Estimated by a model fitted to DFT

When CaTi2O4(021) [Cmcm] grown on TbHg(110) [Pm-3m] is calculated with ML-estimated r2SCAN+rVV10, the work of separation (WoS) is 2.73 J/m². When ZrRu(111) [Pm-3m] grown on Nd2O3(0001) [P-3m1] is calculated with ML-estimated r2SCAN+rVV10 (remark: this method failed a lab check: work of separation), the work of separation (WoS) is 1.97 J/m². We ran ML-estimated r2SCAN+rVV10 on TaB(010) [Cmcm] grown on Ti5Al2C3(0001) [R-3m] and found that its work of separation (WoS) is 5.4 J/m². We ran ML-estimated r2SCAN+rVV10 on P63/mmc Os(0001) on Pm-3m TbMg(100) and found that its work of separation (WoS) is 3.68 J/m². When RhSi(111) [P2_13] grown on BAs(111)A [F-43m] is calculated with ML-estimated r2SCAN+rVV10 (remark: this method failed a lab check: work of separation), the work of separation (WoS) is 3.43 J/m². When TaC(100) [Fm-3m] grown on MoS2(0001) [P6_3/mmc] is calculated with ML-estimated r2SCAN+rVV10 (remark: this method failed a lab check: work of separation), the work of separation (WoS) is 0.71 J/m². We ran ML-estimated r2SCAN+rVV10 on LaRh2(111) [Fd-3m] grown on SiC2N4(100) [Pn-3m] (remark: this method failed a lab check: work of separation) and found that its work of separation (WoS) is 1.12 J/m². When CaMg2N2(0001) [P-3m1] grown on CaCrO4(100) [I4_1/amd] is calculated with ML-estimated r2SCAN+rVV10, the work of separation (WoS) is 0.95 J/m². We ran ML-estimated r2SCAN+rVV10 on Hf5Si3(10-11) [P6_3/mcm] grown on Be(0001) [P6_3/mmc] and found that its work of separation (WoS) is 2.93 J/m². We ran ML-estimated r2SCAN+rVV10 on LaS(100) [Fm-3m] grown on YSb(100) [Fm-3m] and found that its work of separation (WoS) is 0.76 J/m². When HfTe5(021) [Cmcm] grown on Ta(110) [Im-3m] is calculated with ML-estimated r2SCAN+rVV10, the work of separation (WoS) is 2.25 J/m². When ZrB2(10-11) [P6/mmm] grown on CuAl2(110) [I4/mcm] is calculated with ML-estimated r2SCAN+rVV10, the work of separation (WoS) is 2.66 J/m².